Machine-learning estimates, not calculations

When the Be-Si pair (Be_Ga–Si_As) in CuAu-type In0.5Ga0.5As (an ordered alloy) is calculated with ML-predicted HSE06, the binding energy (positive if they attract) (Fermi level at the conduction band's bottom) is -0.56 eV.

When interstitial W diffusion in 3C-SiC (q = +6) is calculated with ML-predicted r²SCAN, the migration barrier is 3.7 eV.

When the F-Mn pair (F_O–Mn_i) in baddeleyite (ZrO2) is calculated with ML-estimated HSE06, the binding energy (positive if they attract) (F_O(0) + Mn_i(-1) → F_O–Mn_i(-1)) is 0.3 eV.

When C on O's site next to Ca on Cu's site in Cu2O (space group Pn-3m) is calculated with ML-estimated HSE06 (remark: shallow levels aren't counted), the transition level above valence band (+1/0) is 0.29 eV.

We ran ML-predicted HSE06 on the C-Ca pair (C_N–Ca_B) in h-BN (space group P6_3/mmc) and found that its binding energy (positive if they attract) (C_N(+1) + Ca_B(+1) + h⁺ → C_N–Ca_B(+3)) is 2.27 eV.

We ran ML-HSE06 on interstitial C next to interstitial K in α-quartz SiO2 (space group P3221) (remark: shallow levels aren't counted) and found that its transition level above valence band (+1/0) is 4.17 eV.

When the Li-O pair (Li_Hf–O_i) in m-HfO2 is calculated with ML-HSE06 (remark: shallow levels aren't counted), the transition level above valence band (+1/0) is 1.1 eV.

When As on Se's site next to interstitial C in zinc-blende ZnSe (space group F-43m) is calculated with estimated HSE06, the binding energy (positive if they attract) (Fermi level at the conduction band's bottom) is -0.04 eV.

We ran ML-predicted HSE06 on interstitial Re diffusion in hexagonal La2O3 (q = +3) and found that its migration barrier is 2.02 eV.

When the Sn-Cl pair (Sn_Ga–Cl_i) in monoclinic Ga2O3 is calculated with ML-estimated HSE06 (remark: shallow levels aren't counted), the transition level above valence band (+1/0) is 3 eV.

When interstitial Hf diffusion in corundum Al2O3 (q = 0) is calculated with estimated r²SCAN, the migration barrier is 2.21 eV.

We ran surrogate HSE06 on the B-B pair (B_Ga–B_Ga) in GaN and found that its binding energy (positive if they attract) (Fermi level at the conduction band's bottom) is -0.05 eV.

When Re on In's site next to interstitial In in InGaZnO4 (space group P2/m) (an ordered alloy) is calculated with ML-estimated HSE06 (remark: shallow levels aren't counted), the transition level above valence band (+4/+3) is 1.31 eV.

We ran estimated HSE06 on the Y-K pair (Y_Zr–K_i) in ordered Hf0.5Zr0.5O2 (space group Pc) (an ordered alloy) and found that its binding energy (positive if they attract) (between neutral defects) is 5.05 eV.

We ran surrogate HSE06 on the B-Ni pair (B_Ge–Ni_i) in Ge (remark: shallow levels aren't counted) and found that its transition level above valence band (0/-1) is 0.12 eV.

We ran ML-predicted HSE06 on Nb on Ga's site next to Ta on Ga's site in zinc-blende GaP (space group F-43m) and found that its binding energy (positive if they attract) (Nb_Ga(+1) + Ta_Ga(+2) → Nb_Ga–Ta_Ga(+3)) is -0.52 eV.